Estimates from a network trained on simulations for known or invented materials (not simulated directly)

Compound  Space group  Method  Electronic permittivity
AuCrS4  P2/m  ML-HSE  10.5